Machine-learning estimates, not calculations

- monoclinic ZrO2, C_O-Be_i complex: surrogate HSE06 (remark: shallow levels aren't counted) 0/-2 charge-state transition energy above the VBM 5.07 eV
- polar orthorhombic HfO2, interstitial P [-3]: surrogate r2SCAN kinetic barrier to long-range diffusion 1.23 eV
- 4H-SiC (P63mc), B at a C site paired with a F atom occupying a C site: ML-predicted HSE06 defect-pair binding energy for B_C(-1) + F_C(+1) → B_C–F_C(0) 1 eV
- β-Ga2O3, Y-on-Ga substitution paired with one P atom in place of a host O atom at nearest-neighbour distance: estimated HSE06 (remark: shallow levels aren't counted) ε(+1/0) − E_V 2.7 eV
- alpha-Al2O3 (R-3c), nearest-neighbor pair of a Na interstitial and the O vacancy: estimated HSE06 binding energy (positive if they attract) (v_O(+2) + Na_i(+1) → v_O–Na_i(+3)) -0.45 eV